Estimates for ideal, clean interfaces

{"formula": "ThRh3 (100) on top of NaBr (110)", "xc": "surrogate r²SCAN+rVV10", "remark": "this method failed a lab check: work of separation", "interfacial work of separation [J/m^2]": 0.84}
{"formula": "P-3m1 TiSe2(0001) on P42/nmc HfO2(101)", "xc": "surrogate r²SCAN+rVV10", "remark": "this method failed a lab check: work of separation", "interfacial work of separation [J/m^2]": 0.51}
{"formula": "NbTe4 (111) on top of TaIr3 (111)", "xc": "surrogate r²SCAN+rVV10", "interfacial work of separation [J/m^2]": 2.45}
{"formula": "Ba4Ta2O9 (0001) on top of 4H SiC (0001)A", "xc": "surrogate r²SCAN+rVV10", "interfacial work of separation [J/m^2]": 0.98}
{"formula": "Ir2P (110) on top of GaP (110)", "xc": "surrogate r²SCAN+rVV10", "remark": "this method failed a lab check: work of separation", "interfacial work of separation [J/m^2]": 2.59}
{"formula": "ScPtSb (110) on top of KHgF3 (110)", "xc": "surrogate r²SCAN+rVV10", "interfacial work of separation [J/m^2]": 2.66}
{"formula": "DyH2 (111) on top of Ca3AsN (100)", "xc": "surrogate r²SCAN+rVV10", "remark": "this method failed a lab check: work of separation", "interfacial work of separation [J/m^2]": 0.81}
{"formula": "B-terminated HfB2 (0001)–Zn (0001) interface", "xc": "surrogate r²SCAN+rVV10", "remark": "this method has passed no lab check, and failed one on pairs that react", "interfacial work of separation [J/m^2]": 2.32}
{"formula": "Nb2Se3 (10-1) on top of BaH2 (001)", "xc": "surrogate r²SCAN+rVV10", "remark": "this method failed a lab check: work of separation", "interfacial work of separation [J/m^2]": 0.6}
{"formula": "Ni(111) on LaScO3(100) (orthorhombic perovskite structure)", "xc": "surrogate r²SCAN+rVV10", "remark": "this method failed a lab check: a work of adhesion's change between two substrates", "interfacial work of separation [J/m^2]": 1.57}
{"formula": "KTbS2 (0001) on top of Cs2S3 (110)", "xc": "surrogate r²SCAN+rVV10", "interfacial work of separation [J/m^2]": 0.48}
{"formula": "NbGe2 (0001) on top of TaRu (110)", "xc": "surrogate r²SCAN+rVV10", "interfacial work of separation [J/m^2]": 4.23}
{"formula": "cubic C (100) on top of SrSnO3 (010)", "xc": "surrogate r²SCAN+rVV10", "interfacial work of separation [J/m^2]": 3.7}
{"formula": "BeSe (110) on top of SiC (110) (F-43m)", "xc": "surrogate r²SCAN+rVV10", "interfacial work of separation [J/m^2]": 1.49}
{"formula": "P63mc CdBr2(0001) on R-3m Ba2NF(01-12)", "xc": "surrogate r²SCAN+rVV10", "interfacial work of separation [J/m^2]": 0.39}
{"formula": "CrO2 (100) on top of MgAs4 (101)", "xc": "surrogate r²SCAN+rVV10", "remark": "this method failed a lab check: work of separation", "interfacial work of separation [J/m^2]": 1.04}
{"formula": "LaGa2 (10-11) on top of TaN (11-20) (P-62m)", "xc": "surrogate r²SCAN+rVV10", "interfacial work of separation [J/m^2]": 2.02}
{"formula": "Pt2Ge (10-10) on top of TiC (100)", "xc": "surrogate r²SCAN+rVV10", "interfacial work of separation [J/m^2]": 3.05}
{"formula": "Ti (0001) on top of MoC (11-20)", "xc": "surrogate r²SCAN+rVV10", "interfacial work of separation [J/m^2]": 6.08}
{"formula": "LaRh (010) on top of LaScO3 (100)", "xc": "surrogate r²SCAN+rVV10", "remark": "this method failed a lab check: work of separation", "interfacial work of separation [J/m^2]": 1.06}
{"formula": "PtSi (210)–V (110) interface", "xc": "surrogate r²SCAN+rVV10", "remark": "this method has passed no lab check, and failed one on pairs that react", "interfacial work of separation [J/m^2]": 3.86}
{"formula": "HfH2 (101) on top of Zn2V2O7 (110)", "xc": "surrogate r²SCAN+rVV10", "remark": "this method failed a lab check: work of separation", "interfacial work of separation [J/m^2]": 2.02}
{"formula": "PrOI (001) on top of Bi2In4S9 (100)", "xc": "surrogate r²SCAN+rVV10", "interfacial work of separation [J/m^2]": 0.22}
{"formula": "SrNbO3 (100) on top of Ti2AlC (0001)", "xc": "surrogate r²SCAN+rVV10", "interfacial work of separation [J/m^2]": 2.88}